Properties predicted by machine learning for possibly hypothetical materials (not simulated directly)

Task: estimate the ML-r2SCAN+rVV10 result for the (210) Mo2Hf2BaK3O12 surface in P-4m2, No. 115.
Answer: specific surface energy 1.42 J/m^2